To the reader: each result here is what a machine-learned model estimates the named functional would give, not a calculation or measurement. Some random noise has been added.

The table lists the ML-estimated r2SCAN+rVV10 work of adhesion (energy per area to part the interface into relaxed surfaces, leaving the impurity where the energy is lower) for the NiAl(110)-on-CrB-type VB(101) interface carrying an amount of C equivalent to 0.50 ML (remark: this method has passed no lab check, and failed one on pairs that react) as 2.4 J/m2.
We consider the La(111)/B-ended CuAl2-type Ta2B(001) interface with Mn at a dose of 1.0e15 cm^-2 (remark: not checked against measurements), for which the ML-estimated r2SCAN work of separation (relaxed separated slabs minus the joined interface, per unit area, with the impurity on its preferred side) is about 3.40 J/m2.
For corundum-type Al2O3(11-20) coated with Cu(111), with Cl at 3.7 atoms per nm² at the boundary (remark: this method failed a lab check: a work of adhesion's change between two substrates), the ML-estimated r2SCAN+rVV10 interfacial work of separation is 0.7 J/m².
With the ML-estimated r2SCAN functional, the relaxed separation energy per unit area for N-ended antiperovskite-type Ti3AlN(001) covered first with Cr impurities at 3.0e14 cm⁻² and then with Cr(110) (remark: not checked against measurements) works out to 3.73 J/m².
ML-estimated r2SCAN+rVV10 relaxed adhesion energy (work per area to split the interface, minimized over which surface keeps the impurity) for the Pt3Sn(111)/MgF2(101) (rutile structure) stack with 0.88 ML of H between the layers (remark: this method failed a lab check: a work of adhesion's change between two substrates): about 0.3 J/m2.
Modelling a film of Ta(110) on rock salt-type NaCl(001) with H at an areal density of 11.0 nm^-2 at the interface (remark: this method failed a lab check: a work of adhesion's change between two substrates) with ML-estimated r2SCAN+rVV10, one finds that the work of adhesion (energy per area to part the interface into relaxed surfaces, leaving the impurity where the energy is lower) is 0.27 J/m2.
The relaxed film-substrate work of separation obtained with ML-estimated r2SCAN+rVV10 for the interface between Pb(001) and β-YF3-type YF3(001) containing 1.4e15 Mn atoms per square centimetre (remark: this method failed a lab check: a work of adhesion's change between two substrates) is 0.9 J/m².
The ML-estimated r2SCAN number for the relaxed adhesion energy (work per area to split the interface, minimized over which surface keeps the impurity) of the Cu(001)/Al2O3(11-20) (corundum structure) interface after the addition of a sheet density of 2.8e14 Cl atoms per cm² (remark: not checked against measurements) is 0.28 J/m².
Estimated interfacial work of separation for MoO2(010) (tugarinovite structure) coated with Au(001), with 1.9 Cl atoms per square nanometre at the boundary (remark: not checked against measurements) (ML-estimated r2SCAN): about 0.1 J/m2.
For Au(001) deposited over F at a coverage of 1.06 ML on CuAl2-type Ta2B(101) (remark: this method has passed no lab check, and failed one on pairs that react), we find the ML-estimated r2SCAN+rVV10 work of separation (relaxed, with the impurity staying on whichever surface gives the lower energy) to be about 0.29 J/m2.
Density functional theory with ML-estimated r2SCAN+rVV10 puts the relaxed separation work (lower of the values for leaving the impurity on the film or on the substrate) for an overlayer of Ta(110) on Ta2O5(100) (B-type pentoxide structure) with 12.5 atoms/nm² of Zr at the buried interface (remark: this method failed a lab check: a work of adhesion's change between two substrates) at 2.7 J/m2.
Next is Pb(001)/C40-type TaSi2(10-11) with an amount of Cl equivalent to 0.89 ML between film and substrate (remark: not checked against measurements), where ML-estimated r2SCAN puts the relaxed work of separation (impurity left on the energetically preferred surface) at 0.2 J/m2.
Estimated relaxed separation energy per unit area for Y2O3(110) (bixbyite structure) coated with Cu(111), with an amount of Ti equivalent to 1/4 ML at the boundary (remark: this method failed a lab check: a work of adhesion's change between two substrates) (ML-estimated r2SCAN+rVV10): 2.7 J/m2.
